Neural-network predictions (not first-principles results)

Within ML-DFT (r2SCAN), Ca₂TbMg₈Hg (Pm3̄m) is found to have a ΔH_f of -0.11 eV per atom.

The (100) facet of Cd₄BeO₅ (P1) was studied in ML-DFT (r2SCAN), where its ionization potential equals 5.71 eV.

Within ML-r2SCAN+rVV10, LaInO₃(100) with a Na₂S(110) overlayer (remark: this method failed a lab check) is found to have an interfacial work of separation of 1.06 J/m2.

Within an ML model of a dielectric-dependent hybrid with spin–orbit coupling, La₀.₅Y₀.₅Al₀.₅In₀.₅O₃/KNbO₃ grown on KTaO₃(001) (remark: this method failed a lab check) is found to have a VBO (La₀.₅Y₀.₅Al₀.₅In₀.₅O₃ relative to KNbO₃) of -0.28 eV.

Within ML-r2SCAN+rVV10 with HSE06 band edges, a Pt(110)/InGaP₂(100) [zincblende (110)] Schottky contact, coincidence cell 3 (remark: this method failed a lab check) is found to have an n-type Schottky barrier height of 0.92 eV.

The (001) facet of MgTiO₃ (I4/mcm) was studied in ML-r2SCAN+U, where its surface formation energy equals 0.94 J/m2.

non-crystalline (SiO₂)₀.₆₅₈(B₂O₃)₀.₂₅₅(P₂O₅)₀.₀₈₇ was studied in ML-r2SCAN+rVV10 (remark: a learned potential made the glass), where its dens. equals 2.13 g cm⁻³.

non-crystalline (Ta₂O₅)₀.₄₄₈(ZrO₂)₀.₄(Nb₂O₅)₀.₁₅₂ was studied in ML-r2SCAN+rVV10 (remark: a learned potential made the glass), where its dens. equals 6.50 g cm⁻³.

Within ML-r2SCAN+U, the (101) facet of CuCd₅O₆ (P4₂/mmc) is found to have a workfunction of 4.75 eV.

crystalline MoHfC2 on amorphous HfO2 with 7 O/nm² between them was studied in ML-DFT (r2SCAN) (remark: a learned potential made the glass; this method failed a lab check), where its effective metal work function equals 4.12 eV.

ZrOs on AlAs(001) was studied in ML-r2SCAN with HSE06 band edges (remark: this method failed a lab check), where its n-type Schottky barrier height equals 0.73 eV.

non-crystalline (P₂O₅)₀.₄₄₉(HfO₂)₀.₅₅₁ was studied in ML-r2SCAN+rVV10 (remark: a learned potential made the glass), where its tensile modulus equals 68 GPa.

Within ML-DFT (r2SCAN), KMgZnCr₄Co₂Se₁₁ (P2₁) is found to have an elastic shear modulus of 23.9 GPa.

the a-Ga₂Ti₂O₇/GaN interface was studied in ML-r2SCAN with hybrid band edges (remark: a learned potential made the glass; this method failed a lab check), where its electron tunneling barrier equals 1.11 eV.

W(110) on SrHfO3(001) (orthorhombic perovskite structure) was studied in ML-r2SCAN+rVV10 with HSE06 band edges, where its n-type Schottky barrier height equals 1.54 eV.

β-Ga₁.₂₅Al₀.₇₅O₃/β-Al₀.₂₅In₀.₂₅Ga₁.₅O₃ grown on β-AlIn₀.₂₅Ga₀.₇₅O₃(001) was studied in an ML model of a dielectric-dependent hybrid with spin–orbit coupling (remark: this method failed a lab check), where its CBO (β-Al₀.₂₅In₀.₂₅Ga₁.₅O₃ relative to β-Al₀.₇₅Ga₁.₂₅O₃) equals -0.66 eV.

Within ML-DFT (r2SCAN), BaGe₂P₂ (P4₂mc) is found to have an ion-clamped dielectric constant of 10.7.

Within ML-DFT (r2SCAN), the (112) facet of FeVO₄ (Cmcm) is found to have an ionization potential of 7.54 eV.

KGaAl₄O₂N₄ (P1̄) was studied in ML-hybrid DFT (HSE06), where its ion-clamped dielectric constant equals 3.54.

Within ML-r2SCAN and r2SCAN+rVV10, BaAgAuGeS₄ (C2) is found to have a static dielectric constant κ of 11.3.

Within ML-r2SCAN+rVV10, the (0001) facet of KW₃Te₃ (P6₃/m) is found to have a workfunction of 3.06 eV.

Cu3HgO4 (Pmn21) was studied in ML-DFT (r2SCAN), where its elastic shear modulus equals 24.5 GPa.

Within ML-DFT (r2SCAN), the ScPd₃–Cd₂SeTe(001) interface is found to have a γ_int of 0.36 J/m2.

P63/mmc Mg(10-10) on P63/mmc Lu(0001) was studied in ML-r2SCAN+rVV10 (remark: this method failed a lab check), where its interfacial work of separation equals 2.01 J/m2.